Task: estimate the ML-r²SCAN with HSE06 band edges result for the H interstitial (H_i) in triclinic Hf3Y4O12 (space group P-1) (growth conditions most conducive to defect formation) (remark: further charges may be stable).
Answer: formation energy ΔEf with the Fermi level at the center of the bandgap 0.99 eV

Q: What does ML-r²SCAN+rVV10 with HSE06 band edges give for Ca2SnO4(010) with a CuInO2(01-12) overlayer, lattice match 2?
A: The ΔEv (film relative to the substrate) is 1.94 eV.

Q: What does ML-r²SCAN+rVV10, averaged at 300 K give for triclinic Th2Pb3O9F2 (space group P-1)?
A: The average effective mass of holes is 3.06 mₑ.

Q: What does ML-r²SCAN+rVV10 give for orthorhombic BeCs2GeTe4 (space group Fddd)?
A: The formation enthalpy is -0.71 eV atom⁻¹.

Q: What does ML-r²SCAN+rVV10 give for amorphous Ge20Ga40Se40 (remark: a learned potential made the glass)?
A: The Young's modulus E is 56 GPa.

Q: What does ML-r2SCAN meta-GGA give for orthorhombic Ni2V4P3 (space group Pmmm)?
A: The ωp is 1.86 eV.

Q: What does ML-HSE06 hybrid DFT give for Al at the Be position (Al_Be) in tetragonal Be2GeSiAs4 (space group I-4) (remark: further charges may be stable)?
A: The (1+/0) thermodynamic transition level above the valence band edge is 1.24 eV.

Q: What does ML-r²SCAN+rVV10 give for In2O3-ZnO-TiO2 glass (molar ratio 37:42.5:20.5) (remark: a learned potential made the glass)?
A: The per-atom formation energy is -1.99 eV atom⁻¹.

Q: What does ML-r²SCAN and PBEsol+U give for monoclinic Cr4LiNaTe3S4 (space group P2/c)?
A: The static relative permittivity is 19.1.

Task: estimate the ML-r2SCAN meta-GGA result for LaZn4 on Si(001).
Answer: specific interfacial energy 0.54 J m-2

Task: estimate the ML-r2SCAN meta-GGA result for cubic Mn6LaS8 (space group Fm-3m).
Answer: predicted band gap Eg 0.00 eV

Task: estimate the ML-HSE06+SOC result for the In0.375Ga0.625As–AlAs0.25Sb0.75 heterointerface on InP(001) (remark: this method failed a lab check).
Answer: ΔEc (second layer relative to the first layer) 0.86 eV

Task: estimate the ML model of the study of adsorption in HSE06+D4 (starting from r²SCAN+rVV10's structures) result for the (100) surface of monoclinic GaRu2As (space group P21).
Answer: C adsorption energy (HSE06+D4) 2.77 eV

Task: estimate the ML-r²SCAN+rVV10 with HSE06 band edges result for Rh(111) deposited on corundum-type In2O3(11−20).
Answer: electron barrier height -0.15 eV

Q: What does ML-r²SCAN+U give for the (20-1) surface of MgAg2O4 (space group C2/c) (from the bulk band edges)?
A: The VBM depth below vacuum is 7.19 eV.

Task: estimate the ML-HSE06 hybrid DFT result for W on Bi's site in BiBO3 (space group P213) (remark: further charges may be stable).
Answer: (1+/0) thermodynamic transition level above the valence band edge 3.35 eV